Estimates, from a fitted model

Table. ML-estimated lattice constant a [ångströms].
Er$_{3}$MgRu$_{2}$ [P4/mmm, tetragonal] = 3.482
LaSn$_{2}$Rh$_{2}$ [I4/mmm, tetragonal] = 4.392
Nd4PtSb [F-43m] = 10.30
CuSbHO$_{3}$ [R$\bar{3}$, rhombohedral] = 8.24
NbCoGePt [F-43m] = 6.027
Ba0.83Sr0.17CO3 [R-3c] = 8.04
Mn$_{3}$Ni$_{2}$P [Fd$\bar{3}$m, cubic] = 8.16
FeO9N3 [P63] = 9.35
TaNiGe [F$\bar{4}$3m, cubic] = 4.946
NaGaSeS [R-3m] = 4.627
HgSb$_{2}$F$_{8}$ [P4/mcc, tetragonal] = 7.80
Zr0.7Sc0.3Al3 [I4/mmm] = 4.246
Sc$_{2}$InC [P6$_{3}$/mmc, hexagonal] = 3.372
HfSeNi [Im$\bar{3}$m, cubic] = 4.755
AsFe$_{3}$P [I4/mcm, tetragonal] = 5.286
CeMgSi$_{2}$Al$_{4}$ [R$\bar{3}$m, rhombohedral] = 5.072